Estimates, from a fitted model

For each compound: ML-estimated bandgap [eV]; ML-estimated thermal conductivity [W/(m K)]; ML-estimated atomic volume Ω [Å³/atom]; ML-estimated shear modulus G [GPa]
Na5Sb3Ag2Te8: 0.95 0.404 30.5 9.6
Ge0.89ZnSn0.11Cu2S4: 2.04 3.27 18.90 34.0
rhombohedral LiBa3SbO6 (R-3c): 4.06 1.31 15.66 41.8
Sr2SmHoTe5: 1.35 0.74 34.0 21.3
Nd2HfS2O3: 2.73 3.11 16.97 58
Pb0.5Ge0.5Se: 0.79 0.69 26.1 14.8
Bi1.41Sb0.59Se3: 0.71 0.62 27.9 16.9
Rb2NaI3: 5.43 0.88 43.8 5.9
Mg9As4S15: 2.87 2.01 20.8 26.8
Gd2.88Tb0.12Ga0.5SiTe7: 0.90 0.70 29.9 21.2
Rb2LiLuCl6: 7.58 0.90 27.2 12.3
WF0.75Cl5.25: 2.60 1.11 25.7 6.8
cubic Ag0.4Li0.6ZnAs (F-43m): 0.94 1.88 18.49 34.9
cubic Mg0.88Zn0.12Ga2O4 (Fd-3m): 5.31 10.2 10.19 90
MoSbYO4N: 2.40 2.59 15.10 34.1
SrCd8As4P2: 0.50 1.65 23.9 28.0
Si0.39Ge0.61: 1.00 59 21.6 58
Zn0.4Mg0.67Ga1.94O4: 4.88 8.3 10.31 85
CdIn2Se3.98Te0.02: 1.62 1.87 28.3 16.2
CuNi(CO)4: 2.40 5.1 14.88 16.0
AgAlSiS4: 3.63 0.89 21.4 21.2
MgGeP2: 2.08 21.5 21.9 32.9
Na6CdSe4: 2.52 1.84 26.0 13.7
Cs4Ca9Re2As3Cl21: 2.57 0.60 28.7 12.4
Pb0.75Sn0.25Te0.45Se0.35S0.2: 0.22 0.69 29.9 23.8
monoclinic Nd2W3H2Se2O17 (P21/m): 3.93 1.57 13.24 29.7
RbPrSe4: 1.66 0.96 29.8 17.4
Cd0.018Te0.582S0.05PbSe0.35: 0.32 0.97 31.1 23.8
Sb2.97P0.03Ir: 0.32 13.8 24.7 65
BaLi2SiS4: 4.22 1.95 21.6 23.3
Ag2HgSbTe4: 0.37 0.417 29.8 13.0
Zn0.1Ni0.9WO4: 3.05 3.78 10.72 69